La2SbTe (space group P63/mmc), (10-10) surface
functional: an ML model of the study of adsorption in HSE06 (starting from r2SCAN+rVV10's structures)
energy of chlorine adsorption with the Heyd–Scuseria–Ernzerhof (HSE06) functional: -2.58 eV

magnesium indium oxide (space group #227), indium-on-magnesium antisite defect (In_Mg)
functional: ML-hybrid DFT (HSE06)
remark: further charges may be stable
transition level ε(+1/0) measured from the VBM: 3.61 eV

Zn₂SnO₄(100) (Imma) [spinel (110)]/Tl₂PtCl₆(110) (Fm-3m)
functional: ML-r2SCAN+rVV10 with HSE06 band edges
valence band step from Tl₂PtCl₆ to Zn₂SnO₄: 0.37 eV

glassy SrO–Y₂O₃–B₂O₃ (88.3 mol% SrO, 6.1 mol% Y₂O₃, 5.6 mol% B₂O₃)
functional: ML-r2SCAN+rVV10
remark: a learned potential made the glass
Young's modulus: 56 GPa

ω-hafnium, dilute Au impurity
functional: ML-DFT (r2SCAN)
solution enthalpy referenced to the pure solute element: -0.45 eV

Na₂BiInS₄ (space group #10), temperature: 300
functional: ML-r2SCAN+rVV10
mean κ_lat at room temperature with no phonon–isotope scattering (r2SCAN phonon BTE): 1.88 W/m-K

1L-MoS₂ contacted by V(110)
functional: ML-r2SCAN+rVV10 with HSE06 band edges
remark: this method failed a lab check
ΦBn: 0.90 eV

Ti₉C₂N₄ (space group #165), (0001) surface
functional: ML-DFT (r2SCAN)
WF: 4.59 eV

K₀.₅Ag₀.₅NbO₃/Ba₀.₅Ca₀.₅GeO₃ on NdScO₃(001)
functional: an ML model of a dielectric-dependent hybrid with spin–orbit coupling
remark: this method failed a lab check
conduction band step from K₀.₅Ag₀.₅NbO₃ to Ba₀.₅Ca₀.₅GeO₃: -0.93 eV

3C-silver, dilute Cu impurity
functional: ML-DFT (r2SCAN)
solution enthalpy referenced to the pure solute element: 0.42 eV

Tb₂RhTl (space group #162)
functional: ML-r2SCAN+rVV10
formation energy per atom: -0.65 eV atom⁻¹

N-ended TaN(11−21) (ε-TaN type)–Os(0001) interface
functional: ML-r2SCAN+rVV10
remark: this method failed a lab check
interface separation energy: 3.48 J m-2

NaCaScCl₆ (space group #163), chlorine vacancy defect (Vac_Cl)
functional: ML-hybrid DFT (HSE06)
remark: further charges may be stable
transition level ε(0/-1) measured from the VBM: 5.31 eV

Ca₂Ru₃O₉ (space group #197), (100) surface
functional: ML-DFT (r2SCAN)
surface formation energy: 1.05 J m-2

Pd₈AlSn₂ (space group #71)
functional: ML-DFT (r2SCAN)
intraband plasma frequency: 4.97 eV

Ba₂Pd₁₂As₇ (space group #147)
functional: ML-DFT (r2SCAN)
rigidity modulus: 30.1 GPa